Estimates from a network trained on simulations for materials that may not exist (not first-principles results):

Q: What does ML-r2SCAN+rVV10 give for MgC3O3S [P-1]?
A: The bulk elastic modulus is 33 GPa.

Q: What does ML-r2SCAN meta-GGA give for Sr₆TaTiCr₈ [#10]?
A: The bulk elastic modulus is 30 GPa.